an ML model of a learned potential predicts that non-crystalline Si23.2Sc9.7La5.8O44.8N16.6 has a volumetric mass density of 3.59 g/cc.
ML-HSE06 hybrid DFT predicts that Ag14Hg6TcSi7O28 [C2] has an estimated energy gap of 0.95 eV.
ML-HSE06 hybrid DFT gives the B3VO7(041) surface [Cmcm] (from the bulk band edges) an ionization potential of 8.98 eV.
ML-r2SCAN meta-GGA gives thiospinel NiRh2S4 an ω_p of 1.93 eV.
ML-r²SCAN+rVV10 predicts that Ca18P6Ir7N5 [P-3] has an estimated energy gap of 0.00 eV.
ML-r²SCAN+rVV10 predicts that Sr4H28PtC38N8 [Pm] has a m_h* of 1.56 m0.
ML-r2SCAN meta-GGA predicts that PdAg4 [I4/m] has an elastic shear modulus of 35.7 GPa.
ML-r2SCAN meta-GGA gives the (10-1) surface of Li5AlS4 [P21/m] an ionization potential of 5.15 eV.
ML-r²SCAN+rVV10 with HSE06 band edges gives the point defect Nb_W in W3Te2Se4 [P-6m2] (optimal growth conditions for forming the defect) (remark: further charges may be stable) a midgap formation energy of -0.31 eV.
ML-r2SCAN meta-GGA predicts that TaIrPtAu [I-4m2] has a ρ(300 K) of 12.2 uOhm cm.
ML-r²SCAN+rVV10 predicts that the Ag6TaVSe8(100) surface [P-4m2] (from the bulk band edges) has an ionization potential of 4.45 eV.
ML-r²SCAN+rVV10 with HSE06 band edges predicts that P-3m1 TiSe2(0001) on R-3m CaGeN2(01-12) (remark: this method failed a lab check) has a Schottky barrier to the conduction band of 2.45 eV.
ML-HSE06+SOC predicts that the Hg0.1875Zn0.3125Mg0.5S/Al0.5In0.5P heterojunction, strained to GaAs (001) (remark: this method failed a lab check) has a hole barrier from the first layer into the second layer of -0.98 eV.
ML-r2SCAN meta-GGA gives amorphous SiO2/HfO2 with a mixed-oxide dipole layer (75% Al, 25% Tc) (remark: a learned potential made the glass; this method failed a lab check; the HfO2 is largely crystalline) a threshold-voltage change (ΔV_TH) of 0.041 V.
ML-r²SCAN+rVV10 with HSE06 band edges predicts that KO(110) deposited on Ca2Ge(001) has a hole barrier from the film into the substrate of -3.24 eV.
ML-HSE06 hybrid DFT predicts that SrMg4Te5 [P213] has an estimated energy gap of 3.01 eV.
ML-r²SCAN+U on a learned potential's paths gives In migration by the vacancy mechanism in InCoNi4TeO12 [P312] (charge: 2, path: the easiest) a migration energy of 2.26 eV.
ML-r2SCAN meta-GGA gives the neutral point defect V_Ru in Y3RuSi3 [C2/m] (Ru-rich chemical potentials) a defect formation energy of 2.57 eV.
ML-r²SCAN with HSE06 band edges gives Lu5Si3 on 6H-SiC(000-1) (remark: this method failed a lab check) a Schottky barrier to the conduction band of 1.06 eV.
ML-r2SCAN meta-GGA predicts that O10SrSn12 [I-43m] (T = 300 K) has a phonon thermal conductivity of the isotopically pure crystal of 1.62 W/mK.
ML-r²SCAN+rVV10 predicts that MoSi2N4 monolayer on a CuZn(110) electrode has a work per unit area to rigidly separate the interface of 0.36 J m-2.
ML-r²SCAN+rVV10 predicts that Sc6C2I11 [P-1] has a CBM effective mass of 2.8 m0.
ML-HSE06 hybrid DFT predicts that Sn12Ge8Sb9As6 [P-3m1] has an estimated energy gap of 0.00 eV.
ML-r2SCAN meta-GGA gives the dilute limit of W doping in Fe [Fm-3m] a heat of solution with respect to the pure elemental solute of 0.40 eV.
ML-r²SCAN+D3 gives amorphous Ge39Si11S50 (remark: a learned potential made the glass) a formation energy per atom (ΔE_f) of -0.27 eV/atom.
ML-r²SCAN+rVV10 predicts that Ca4Pd2Bi5 [P2/m] has an estimated energy gap of 0.00 eV.
ML-r2SCAN meta-GGA gives Pd2CrSe4 [C2/m] a bulk modulus B of 78 GPa.
ML-r²SCAN+rVV10 predicts that amorphous Sn57Ga30Cr8Al5 oxide (remark: a learned potential made the glass) has an E of 130 GPa.
ML-HSE06 hybrid DFT predicts that Y4CoIr3W4O24 [P1] has an estimated energy gap of 2.01 eV.
ML-r2SCAN meta-GGA gives the Rh5Ir(11-20) surface [P-62m] a surface energy σ of 2.63 J m-2.
ML-r2SCAN meta-GGA predicts that the (0001) surface of Pt2As2N [P-3m1] has a surface energy σ of 0.13 J m-2.
ML-r2SCAN meta-GGA gives Ag4CdFe2SnO8 [P2/c] (remark: without LO-TO splitting) a top zone-centre optical mode of 646 cm^-1.